Output of a DFT surrogate for known or invented materials (not simulated directly):

| crystal | symmetry | method | solar energy absorption of an opaque layer [%] |
|---|---|---|---|
| LaPdPt | Cmcm | ML-r²SCAN | 47.6 |
| YMg2Zr6Ti3 | Cm | ML-r²SCAN | 37.6 |